Estimates, from a fitted model

# ML-estimated band gap energy [electron volts]; ML-estimated average volume per atom [Å³]; ML-estimated thermal conductivity λ [W m⁻¹ K⁻¹]; ML-estimated highest optical phonon frequency [cm⁻¹]; ML-estimated ΔH_f [eV/atom]
Cs1.84K0.16PdCl4I2 [I4/mmm, tetragonal] is 1.6 33 0.61 330 -1.25
Ga2HgSe2.8S1.2 is 2.2 24 1.19 350 -0.64
RbEuAs0.4P0.6S3 is 1.9 27 0.98 500 -1.46
Cu2PtGeSe4 is 1.0 21 2.15 250 -0.32
Hf0.2Zr0.8S2 is 1.7 23 4.90 340 -1.76
K2Cd3(SiS4)2 is 3.3 25 1.02 540 -1.04
Cs0.08Rb1.92SnI6 is 1.4 43 0.438 170 -1.02
BaLi2SnS3.76Se0.24 is 2.9 24 1.49 430 -1.43
Nb0.74Cs0.26S2 is 1.4 25 1.43 480 -1.12
ErBiTe2O9 [Pnma, orthorhombic] is 3.1 13.3 1.56 820 -1.76
KSbAs2S6 [P21, monoclinic] is 2.1 25 0.85 420 -0.44
AuBr2N3O14 is 2.8 14.6 1.52 1500 -0.10
K3As2P3Pb2S11 is 2.3 26 0.68 550 -0.67
ordered Na0.5K2.5RbC2ZnO7 is 5.3 14.9 1.00 1400 -1.95
EuO0.25S0.75 [Fm-3m, cubic] is 1.4 24 2.26 250 -2.63
K2Zn2.7Hg0.3S4 [P2/c, monoclinic] is 3.2 23 1.13 380 -1.13